Estimated by a model fitted to DFT

InP, complex formed by a fluorine interstitial defect and tin replacing indium (F<sub>i</sub>–Sn<sub>In</sub>) / surrogate HSE06 / association energy (> 0 is attractive) for neutral defects 1.53 eV
SiC (F-43m), In migration by the vacancy mechanism, 3C, on Si's site, paired with a vacancy of Si, charge 0 / ML-estimated HSE06 / migration barrier 5.82 eV
sinoite (Si<sub>2</sub>N<sub>2</sub>O), complex formed by tungsten replacing silicon and chlorine replacing oxygen (W<sub>Si</sub>–Cl<sub>O</sub>) / ML-predicted HSE06 (remark: shallow levels aren't counted) / (+/2+) double donor level below the conduction band 4.8 eV
Ge, diffusion of the Na<sub>Ge</sub>-V<sub>Ge</sub> complex, q=-2 / surrogate HSE06 / migration barrier 1.68 eV
monoclinic HfO2 (P21/c), interstitial Li next to interstitial N / ML-predicted HSE06 (remark: shallow levels aren't counted) / (3+/4+) transition level above the valence band 0.96 eV
α-quartz SiO<sub>2</sub> (P3<sub>2</sub>21, #154), complex formed by a silicon vacancy and carbon replacing oxygen (V<sub>Si</sub>–C<sub>O</sub>) / estimated HSE06 / association energy (> 0 is attractive) for C<sub>O</sub><sup>×</sup> + V<sub>Si</sub>′′ ⇌ (C<sub>O</sub>–V<sub>Si</sub>)′′ 5.29 eV
θ-Al<sub>2</sub>O<sub>3</sub> (C2/m, #12), complex formed by lanthanum replacing aluminum and lanthanum replacing aluminum (La<sub>Al</sub>–La<sub>Al</sub>) / estimated HSE06 / association energy (> 0 is attractive) for La<sub>Al</sub><sup>×</sup> + La<sub>Al</sub><sup>×</sup> ⇌ (La<sub>Al</sub>–La<sub>Al</sub>)<sup>×</sup> 0.12 eV
α-SnO (P4/nmm, #129), complex formed by a tin vacancy and chlorine replacing oxygen (V<sub>Sn</sub>–Cl<sub>O</sub>) / surrogate HSE06 / association energy (> 0 is attractive) for neutral defects 1.94 eV
ordered Hf<sub>0.5</sub>Zr<sub>0.5</sub>O<sub>2</sub> (Pc, #7), complex formed by phosphorus replacing oxygen and phosphorus replacing hafnium (P<sub>O</sub>–P<sub>Hf</sub>), alloy with ordered site occupancy / surrogate HSE06 (remark: shallow levels aren't counted) / (4+/6+) transition level below the conduction band 3.69 eV
Si, complex formed by a cobalt interstitial defect and substitutional nitrogen (Co<sub>i</sub>–N<sub>Si</sub>) / ML-estimated HSE06 / association energy (> 0 is attractive) for E<sub>F</sub> = E<sub>v</sub> + E<sub>g</sub>/2 1.22 eV
BN (F-43m), Re on B's site next to interstitial H / ML-predicted HSE06 (remark: shallow levels aren't counted) / donor ionization energy (0/+) 1.95 eV
GaN, complex formed by a chromium interstitial defect and beryllium replacing gallium (Cr<sub>i</sub>–Be<sub>Ga</sub>) / estimated HSE06 (remark: shallow levels aren't counted) / (0/+) donor level above the valence band 2.41 eV
beta-Ga<sub>2</sub>O<sub>3</sub>, complex formed by sulfur replacing oxygen and phosphorus replacing gallium (S<sub>O</sub>–P<sub>Ga</sub>) / surrogate HSE06 / association energy (> 0 is attractive) for Fermi level at the host's own trapped hole's level -1.83 eV
zinc-blende SiGe (F-43m), Sr on Ge's site next to interstitial C, an ordered alloy / surrogate HSE06 (remark: shallow levels aren't counted) / acceptor ionization energy (−/0) 0.74 eV
MgO, diffusion of the Te<sub>O</sub>-V<sub>O</sub> complex, q=-2 / ML-estimated r²SCAN / migration barrier 5.02 eV
beta-Si<sub>3</sub>N<sub>4</sub>, complex formed by lutetium replacing silicon and boron replacing silicon (Lu<sub>Si</sub>–B<sub>Si</sub>) / ML-estimated HSE06 / association energy (> 0 is attractive) for neutral defects 1.27 eV
rutile GeO<sub>2</sub> (P4<sub>2</sub>/mnm, #136), complex formed by tin replacing germanium and carbon replacing oxygen (Sn<sub>Ge</sub>–C<sub>O</sub>) / ML-estimated HSE06 (remark: shallow levels aren't counted) / acceptor ionization energy (−/0) 2.34 eV
wurtzite BeO (P63mc), Ba on Be's site next to Zr on Be's site / ML-estimated HSE06 / association energy (> 0 is attractive) for Ba<sub>Be</sub><sup>×</sup> + Zr<sub>Be</sub><sup>••</sup> ⇌ (Ba<sub>Be</sub>–Zr<sub>Be</sub>)<sup>••</sup> 0.47 eV
wurtzite ZnO (P63mc), Re on Zn's site next to a vacancy of O / ML-predicted HSE06 / association energy (> 0 is attractive) for Re<sub>Zn</sub><sup>••</sup> + V<sub>O</sub><sup>•</sup> ⇌ (Re<sub>Zn</sub>–V<sub>O</sub>)<sup>•••</sup> -0.15 eV
rhombohedral perovskite LaAlO<sub>3</sub>, complex formed by zirconium replacing aluminum and sodium replacing lanthanum (Zr<sub>Al</sub>–Na<sub>La</sub>) / ML-HSE06 (remark: shallow levels aren't counted) / (0/+) donor level above the valence band 0.27 eV
monoclinic ZrO<sub>2</sub> (P2<sub>1</sub>/c, #14), complex formed by sulfur replacing oxygen and iodine replacing oxygen (S<sub>O</sub>–I<sub>O</sub>) / ML-estimated HSE06 / association energy (> 0 is attractive) for neutral defects 0.57 eV
GaAs, complex formed by a copper interstitial defect and oxygen replacing arsenic (Cu<sub>i</sub>–O<sub>As</sub>) / surrogate HSE06 / association energy (> 0 is attractive) for neutral defects 1.51 eV
AlAs, Re<sub>i</sub> migration, q=-1 / surrogate r²SCAN / migration barrier 1.26 eV
anatase TiO<sub>2</sub>, complex formed by sulfur replacing oxygen and magnesium replacing titanium (S<sub>O</sub>–Mg<sub>Ti</sub>) / ML-estimated HSE06 (remark: shallow levels aren't counted) / (4+/6+) transition level below the conduction band 2.3 eV